Surrogate-model predictions

[surrogate DFT-HSE06] monoclinic HfO2, Mg_{Hf}-P_{O} complex: binding energy (positive if they attract) (Fermi level at the host's own trapped hole's level) = 1.46 eV
[surrogate DFT-HSE06] zincblende InP, O_{P}-Cr_{i} complex (remark: shallow levels aren't counted): transition level above valence band (+2/+1) = 0.47 eV